Output of a DFT surrogate for real and hypothetical materials (not first-principles results):

ML-r2SCAN meta-GGA run on Co1 Ir1 Rh2 Ta6 in No. 216 finished: bulk modulus = 245 GPa
ML-r2SCAN+rVV10 run on CuPd(110)–TaN-terminated TaN(0001) (ε-TaN structure) interface (remark: this method failed a lab check) finished: interfacial cleavage energy = 2.4 J/m2